Machine-learning estimates, not calculations

[ML-predicted r²SCAN+rVV10] tetragonal Cu2HgGeS4(001) covered by bcc Mo(111) (remark: this method failed a lab check: work of separation): work of separation = 3.18 J/m²
[ML-predicted r²SCAN+rVV10] P63/mmc CuS(0001) on P-3m1 ZrSe2(0001) (remark: this method failed a lab check: work of separation): work of separation = 0.87 J/m²
[ML-predicted r²SCAN+rVV10] C-type Pr2O3(110) covered by cubic CeO2(110): work of separation = 2.46 J/m²
[ML-predicted r²SCAN+rVV10] cubic ZnSe2(100) covered by rock-salt NdS(100) (remark: this method failed a lab check: work of separation): work of separation = 1.31 J/m²
[ML-predicted r²SCAN+rVV10] Fm-3m Au(111) on Pa-3 RuTe2(111) (remark: this method failed a lab check: work of separation): work of separation = 1.57 J/m²
[ML-predicted r²SCAN+rVV10] Fd-3m LuIr2(111) on P6422 TaSi2(0001): work of separation = 5.21 J/m²
[ML-predicted r²SCAN+rVV10] rhombohedral RbTmS2(10-14) covered by cubic Li2S(110): work of separation = 0.63 J/m²
[ML-predicted r²SCAN+rVV10] C15 YNi2(100) covered by hexagonal Co(0001): work of separation = 3.47 J/m²
[ML-predicted r²SCAN+rVV10] Cmcm YGe(111) on I4/mmm TiH2(112): work of separation = 1.69 J/m²
[ML-predicted r²SCAN+rVV10] Y(0001) on ZrSi(111) (FeB structure) (remark: this method has passed no lab check, and failed one on pairs that react): work of separation = 2.58 J/m²
[ML-predicted r²SCAN+rVV10] P-3m1 PtTe2(0001) on P4/mmm MnPd(101): work of separation = 1.55 J/m²
[ML-predicted r²SCAN+rVV10] tetragonal Cs2HgO2(001) covered by cubic ScAl3(100) (remark: this method failed a lab check: work of separation): work of separation = 0.48 J/m²
[ML-predicted r²SCAN+rVV10] Cmcm ZrGe2(010) on Pm-3m CsPbCl3(100) (remark: this method failed a lab check: work of separation): work of separation = 0.93 J/m²
[ML-predicted r²SCAN+rVV10] tetragonal SrGa4(101) covered by hexagonal Hf2S(0001): work of separation = 2.95 J/m²
[ML-predicted r²SCAN+rVV10] Ru(0001)/CuAl2-type Ta2B(101) stack (remark: this method has passed no lab check, and failed one on pairs that react): work of separation = 5.32 J/m²
[ML-predicted r²SCAN+rVV10] antifluorite Mg2Si(110) covered by cubic KCl(100): work of separation = 0.44 J/m²